{"compound": "InN/AlGaN (Al fraction 0.4375), strained to ZnO (0001)", "method": "ML-HSE06 with spin–orbit coupling", "predicted second layer's gap [eV]": 3.6}
{"compound": "ZnCdTe (Zn fraction 0.0625)/AlSb, strained to CdTe (001)", "method": "ML-HSE06 with spin–orbit coupling", "predicted second layer's gap [eV]": 1.0}
{"compound": "In₀.₅Ga₀.₅As₀.₉₃₇₅Sb₀.₀₆₂₅/InAlAs (In fraction 0.75), strained to Zn₀.₅Cd₀.₅Se (001)", "method": "ML-HSE06 with spin–orbit coupling", "predicted second layer's gap [eV]": 0.9}
{"compound": "InGaP (In fraction 0.75)/Zn₀.₆₂₅Cd₀.₃₁₂₅Mg₀.₀₆₂₅Se, strained to Zn₀.₃₁₂₅Cd₀.₆₈₇₅Se (001)", "method": "ML-HSE06 with spin–orbit coupling", "predicted second layer's gap [eV]": 1.8}
{"compound": "InAlN (In fraction 0.3125)/AlGaN (Al fraction 0.5625), strained to AlN (0001)", "method": "ML-HSE06 with spin–orbit coupling", "predicted second layer's gap [eV]": 4.5}
{"compound": "SiGe (Ge fraction 0.25)/SiGe (Ge fraction 0.4375), strained to Si₀.₈₇₅Ge₀.₁₂₅ (001)", "method": "ML-HSE06 with spin–orbit coupling", "predicted second layer's gap [eV]": 0.9}
{"compound": "InGaSb (In fraction 0.3125)/Hg₀.₂₅Cd₀.₇₅S₀.₁₂₅Se₀.₈₇₅, strained to GaSb (110)", "method": "ML-HSE06 with spin–orbit coupling", "predicted second layer's gap [eV]": 1.0}
{"compound": "AlGaAs (Al fraction 0.5)/Si, strained to GaAs (001)", "method": "ML-HSE06 with spin–orbit coupling", "predicted second layer's gap [eV]": 0.8}
{"compound": "Hg0.5625Cd0.4375S0.75Se0.25/In0.5625Al0.4375As0.125Sb0.875 on GaSb(001)", "method": "ML-HSE06 with spin–orbit coupling", "predicted second layer's gap [eV]": 0.9}
{"compound": "In₀.₀₆₂₅Al₀.₅₆₂₅Ga₀.₃₇₅N/InAlN (In fraction 0.1875), strained to GaN (0001)", "method": "ML-HSE06 with spin–orbit coupling", "predicted second layer's gap [eV]": 3.8}
{"compound": "In₀.₉₃₇₅Ga₀.₀₆₂₅As₀.₅P₀.₅/GaAsSb (Sb fraction 0.6875), strained to Al₀.₆₂₅Ga₀.₃₇₅Sb (001)", "method": "ML-HSE06 with spin–orbit coupling", "predicted second layer's gap [eV]": 0.29}
{"compound": "InAs/SiGe (Ge fraction 0.28125), strained to Si₀.₅Ge₀.₅ (001)", "method": "ML-HSE06 with spin–orbit coupling", "predicted second layer's gap [eV]": 0.9}
{"compound": "AlSb/SiGe (Ge fraction 0.8125), strained to InP (001)", "method": "ML-HSE06 with spin–orbit coupling", "predicted second layer's gap [eV]": 0.37}
{"compound": "InGaAs (In fraction 0.5625)/MgSeTe (Te fraction 0.3125), strained to InP (110)", "method": "ML-HSE06 with spin–orbit coupling", "predicted second layer's gap [eV]": 2.7}
{"compound": "GaN/In₀.₁₈₇₅Al₀.₃₇₅Ga₀.₄₃₇₅N, strained to Al₀.₆₈₇₅Ga₀.₃₁₂₅N (0001)", "method": "ML-HSE06 with spin–orbit coupling", "predicted second layer's gap [eV]": 3.1}
{"compound": "AlAsSb (Sb fraction 0.4375)/In₀.₃₇₅Al₀.₁₈₇₅Ga₀.₄₃₇₅Sb, strained to AlP₀.₁₈₇₅Sb₀.₈₁₂₅ (110)", "method": "ML-HSE06 with spin–orbit coupling", "predicted second layer's gap [eV]": 0.58}
{"compound": "ZnCdSe (Zn fraction 0.5)/In₀.₄₃₇₅Al₀.₄₃₇₅Ga₀.₁₂₅As₀.₈₇₅P₀.₁₂₅, strained to GaAs (001)", "method": "ML-HSE06 with spin–orbit coupling", "predicted second layer's gap [eV]": 1.5}
{"compound": "AlAs/GaP, strained to AlAs (001)", "method": "ML-HSE06 with spin–orbit coupling", "predicted second layer's gap [eV]": 1.5}
{"compound": "In₀.₆₈₇₅Al₀.₃₁₂₅As₀.₆₈₇₅P₀.₃₁₂₅/In₀.₃₇₅Al₀.₃₁₂₅Ga₀.₃₁₂₅As, strained to InP (001)", "method": "ML-HSE06 with spin–orbit coupling", "predicted second layer's gap [eV]": 1.1}
{"compound": "In₀.₇₅Ga₀.₂₅As₀.₇₅Sb₀.₂₅/Al₀.₃₁₂₅Ga₀.₆₈₇₅As₀.₃₇₅Sb₀.₆₂₅, strained to GaAs (001)", "method": "ML-HSE06 with spin–orbit coupling", "predicted second layer's gap [eV]": 1.0}
{"compound": "In0.6875Ga0.3125As/In0.125Al0.875Sb on InP(001)", "method": "ML-HSE06 with spin–orbit coupling", "predicted second layer's gap [eV]": 0.9}
{"compound": "GaAs/Zn₀.₀₆₂₅Mg₀.₉₃₇₅S₀.₈₁₂₅Se₀.₁₈₇₅, strained to GaAs (001)", "method": "ML-HSE06 with spin–orbit coupling", "predicted second layer's gap [eV]": 4.1}
{"compound": "GaAs/SiGe (Ge fraction 0.75), strained to GaAs₀.₈₁₂₅Sb₀.₁₈₇₅ (001)", "method": "ML-HSE06 with spin–orbit coupling", "predicted second layer's gap [eV]": 0.7}
{"compound": "InAlAs (In fraction 0.875)/In₀.₅Al₀.₅P₀.₅Sb₀.₅, strained to InAs₀.₇₅P₀.₂₅ (001)", "method": "ML-HSE06 with spin–orbit coupling", "predicted second layer's gap [eV]": 1.4}